{"compound": "HfO2(111) [Fm-3m] with a ZrB2(0001) [P6/mmm] overlayer", "method": "ML-r2SCAN+rVV10 with HSE06 band edges", "remark": "this method failed a lab check", "electron barrier [eV]": 1.1}
{"compound": "Fdd2 Y3Ge5(010) on Pnnm RuP2(101)", "method": "ML-r2SCAN+rVV10 with HSE06 band edges", "remark": "this method failed a lab check", "electron barrier [eV]": 0.5}
{"compound": "Cu2ZnSnSe4(100) [I-4] with a Nb(100) [Im-3m] overlayer", "method": "ML-r2SCAN+rVV10 with HSE06 band edges", "remark": "this method failed a lab check", "electron barrier [eV]": 0.1}
{"compound": "Imm2 Cu2SnTe3(010) on Fddd RuAl2(001)", "method": "ML-r2SCAN+rVV10 with HSE06 band edges", "remark": "this method failed a lab check", "electron barrier [eV]": 0.8}
{"compound": "WS2(0001) [P63/mmc] with a Ta2Te3(20-1) [C2/m] overlayer", "method": "ML-r2SCAN+rVV10 with HSE06 band edges", "remark": "this method failed a lab check", "electron barrier [eV]": 0.9}
{"compound": "Ag2O3(010) [Fdd2] with a Nb(110) [Im-3m] overlayer", "method": "ML-r2SCAN+rVV10 with HSE06 band edges", "remark": "this method failed a lab check", "electron barrier [eV]": 0.3}
{"compound": "CaHI(001) [P4/nmm] with a ZrMo2(110) [Fd-3m] overlayer", "method": "ML-r2SCAN+rVV10 with HSE06 band edges", "remark": "this method failed a lab check", "electron barrier [eV]": 0.6}
{"compound": "Bi2SiO5(110) [Cmc21] with an Al(100) [Fm-3m] overlayer", "method": "ML-r2SCAN+rVV10 with HSE06 band edges", "remark": "this method failed a lab check", "electron barrier [eV]": 0.7}